ML-r2SCAN with HSE06 band edges gives a H-for-S substitution in Y2S2(S2) (C2/m, #12) (remark: further charges may be stable) a (1+/0) level relative to the valence band maximum of 1.5 eV.
ML-hybrid DFT (HSE06) gives a (01-1)-oriented surface of HgMgS2 (P-1, #2) (from the bulk band edges) a valence band maximum below the vacuum level of 6.7 eV.
ML-DFT (r2SCAN) predicts that a neutral C vacancy in Th2C (R-3m, #166) (C-rich) has an E_f of 1.9 eV.
ML-PBE0 predicts that Ba2Sc2O5 (Ima2) (remark: without LO-TO splitting) has a maximum zone-center phonon frequency (no LO-TO splitting) of 706 cm⁻¹.